* cubic Cs2S(221) surface (Fm-3m, no. 225): ML-r²SCAN+rVV10 ionization energy 2.63 eV
* monolayer InSe on CoSi2(110): ML-r²SCAN+rVV10 with HSE06 band edges (remark: this method failed a lab check) Schottky barrier Φ_n 0.51 eV
* Zn2CdTe2Se (P63mc), (21-30) surface, from the bulk band edges: ML-r2SCAN ionization energy 5.50 eV
* LuCl3 (P-31m), (10-10) surface: ML-r2SCAN ionization energy 8.51 eV
* tetragonal BaZn2GaSi(100) surface (I4mm, no. 107): an ML model of the study of adsorption in HSE06+D4 (starting from r²SCAN's structures) energy of adsorption of OH from the D4-corrected HSE06 hybrid functional -1.41 eV
* rhombohedral Li2CrO4 (R-3, no. 148): ML-r2SCAN mean κ_lat at 300 K with no phonon–isotope scattering (r2SCAN phonon BTE) 3.15 W/(m K)
* Ni2NCu2Al5 (P3m1): ML-r2SCAN bulk modulus B_0 153 GPa
* monoclinic CsK2Li4TaF12 (Cm, no. 8): ML-r2SCAN CBM effective mass 24.1 mₑ